Estimated by a model fitted to DFT

1. TiO2 in I41/amd, Mn migration by the interstitial mechanism, anatase, charge +1: surrogate r2SCAN migration barrier 0.89 eV
2. SiC in P63mc, K migration by the vacancy mechanism, 4H, on C's site, paired with a vacancy of C, charge +1: surrogate HSE06 migration barrier 4.2 eV
3. AlN in P63mc, Sb migration by the interstitial mechanism, wurtzite, charge +1: ML-estimated r2SCAN migration barrier 1.65 eV
4. GaN in P63mc, Cu migration by the vacancy mechanism, wurtzite, on Ga's site, paired with a vacancy of Ga, charge -5: surrogate HSE06 migration barrier 2.09 eV